A fitted model's guesses for real and hypothetical materials:

When Pd2(SeO3)(TeO3) (space group Pm) is calculated with ML-GW (G0W0@r2SCAN), the predicted energy band gap is 2.46 eV.
We ran ML-HSE06 on NdB5 (space group P21/m) (remark: 4f levels left out) and found that its predicted energy band gap is 0.00 eV.